The numbers that follow are not calculations or measurements: all are machine-learned estimates of what the specified method would give. Some random noise has been added.

In this work, the binding energy (positive if they attract) (between neutral defects) for a pair made of an Al interstitial and a B interstitial in Si at the estimated HSE06 level is 1.94 eV.
Estimated r2SCAN predicts the best-site segregation energy for an interstitial carbon atom at the boundary between SiGe(100) and a film of amorphous Y2O3 (remark: an idealized interface; a learned potential made the glass) to be -2.2 eV.
The value we adopt for the estimated r2SCAN interfacial segregation energy (energy at the preferred interface site, taking the semiconductor interior as zero) of niobium at an interstitial site where Ca meets Si(111) (remark: an idealized interface) is -1.3 eV.
Within the estimated r²SCAN+rVV10 approximation, the film-substrate work of separation (including relaxation, with the impurity remaining on the surface where it is more stable) for Au(111) deposited over carbon at 5.5 atoms per nm² on SrO-terminated SrTiO3(001) (remark: this method failed a lab check: a work of adhesion's change between two substrates) takes the value about 0.81 J/m2.
Turning to a single selenium atom replacing Si at the interface of Si(111) with an overlayer of Hf5Si3 (remark: an idealized interface), the estimated r2SCAN minimum segregation energy (interface minus semiconductor interior, at the most favourable site) amounts to -2.2 eV.
For Pd_{i}–Ti_{i} in hafnon (hafnium(IV) silicate), we find the estimated HSE06 binding energy Eb (positive means attraction) for neutral pair from neutral constituents to be 1.57 eV.
For carbon at an interstitial site at an interface site in the VGe2/SiGe(110) stack (remark: an idealized interface), estimated r2SCAN gives the minimum segregation energy (interface minus semiconductor interior, at the most favourable site) as -3.0 eV.
Based on estimated HSE06, the pairing energy for neutral defects (positive if bound) for the Ti_Al–S_O complex in theta-Al2O3 is estimated at -0.32 eV.
In the case of the Bi(0001)/YVO4(100) stack with fluorine at a dose of 1.2e15 cm^-2 between the layers (remark: this method failed a lab check: a work of adhesion's change between two substrates), the relaxed work of separation (impurity left on the energetically preferred surface) from estimated r²SCAN+rVV10 is 0.68 J/m2.
What does estimated HSE06 give for the binding energy E$_b$ (isolated defects minus complex) for neutral pair from neutral constituents of Te on Si's site next to interstitial O in diamond cubic Si (Fd-3m)? 0.7 eV.
Density functional theory with estimated r²SCAN+rVV10 puts the relaxed work of separation for the Sn(100)/GaN(10-10) interface with boron at a dose of 6.1e14 cm^-2 (remark: this method failed its lab check) at about 1.5 J/m2.
We consider an overlayer of W(110) on tungsten carbide-type TaN(10-10) with 1.1e15 nitrogen atoms per square centimetre at the buried interface (remark: this method has passed no lab check, and failed one on pairs that react), for which the estimated r²SCAN+rVV10 impurity-modified work of separation is 0.4 J/m2.
In estimated HSE06, the binding energy Eb (isolated defects minus complex) for neutral pair from neutral constituents associated with Al replacing Si adjacent to a Zr vacancy in zirconium orthosilicate (ZrSiO4) (I4_1/amd, tetragonal) is 0.6 eV.
For reference, the estimated r2SCAN segregation energy per atom (most stable interface position minus a position inside the semiconductor) for substitutional sulfur on the Ge site at the junction of Rh2Sn and Ge(100) (remark: an idealized interface) is about -1.8 eV.
Question: For a film of Nb(110) on La2O3(0001) with an amount of carbon equivalent to 0.50 ML at the interface (remark: this method failed a lab check: a work of adhesion's change between two substrates), what is the relaxed work of separation (impurity left on the energetically preferred surface) in estimated r²SCAN+rVV10? Answer: 1.2 J/m2.
For reference, the estimated HSE06 binding energy Eb (neutral defects, > 0 is attractive) for a Sb–O defect pair (Sb_C–O_i) in 4H-SiC is 1.9 eV.
If estimated HSE06 is used for the complex formed when an extra sulfur atom between lattice sites joins a single P4V defect in diamond-cubic Ge (Fd-3m) (remark: all defects neutral), the resulting stepwise interstitial binding energy is 1.44 eV.
